Machine-learning estimates, not calculations

the orthorhombic hafnium disilicide (010)/cubic xenon(111) interface was studied in ML-predicted r2SCAN+rVV10 (remark: this method failed a lab check: work of separation), where its interface separation energy equals 0.19 J m-2.
Within ML-predicted r2SCAN+rVV10, Im-3m Ta(100) on P63/mmc Zr3Al3C5(0001) is found to have an interface separation energy of 3.15 J m-2.
Pnma LaGaO3(100) on Ia-3 Dy2O3(110) was studied in ML-predicted r2SCAN+rVV10, where its interface separation energy equals 1.88 J m-2.
Within ML-predicted r2SCAN+rVV10, Pm-3m TiRu(110) on Im-3m W(100) is found to have an interface separation energy of 5.24 J m-2.
P63/mmc Hf2S(10-10) on Pm-3m LaSn3(111) was studied in ML-predicted r2SCAN+rVV10, where its interface separation energy equals 2.01 J m-2.
Pm-3m Cu3Au(111) on P-3m1 BaMg2Sb2(0001) was studied in ML-predicted r2SCAN+rVV10 (remark: this method failed a lab check: work of separation), where its interface separation energy equals 1.53 J m-2.
the hexagonal zirconium diboride (11-20)/C15 MgCu2(100) interface was studied in ML-predicted r2SCAN+rVV10, where its interface separation energy equals 3.23 J m-2.
Within ML-predicted r2SCAN+rVV10, R-3m LiRhO2(10-14) on Fm-3m SrF2(111) is found to have an interface separation energy of 0.59 J m-2.